Approximate values from a learned model for materials that may not exist (not first-principles results)

According to ML-r²SCAN+rVV10, CsSnRbTe3 (Cmcm) (at 300 K) has a frequency below which heat is carried (50%) of 22.4 cm-1.